crystal; space group; functional; electron effective mass [m_e]
orthorhombic K2CaPt2O6; Cmc21; ML-r2SCAN; 2.02
triclinic Sr9V2AsP9O3; P-1; ML-r2SCAN+rVV10; 3.3
BeSnAs2; Pna21; ML-r2SCAN; 0.36
monoclinic MnGa2At4Br4; C2/m; ML-r2SCAN+U+rVV10; 0.44
tetragonal TlLaIn4I8; I-4; ML-r2SCAN+rVV10; 2.24
K3Na3Hf3SnSO13; R3; ML-r2SCAN; 1.45
orthorhombic Ba3S3O10H; P212121; ML-r2SCAN; 7.2
cubic Ba2LaUO6; Fm-3m; ML-r2SCAN+U; 2.65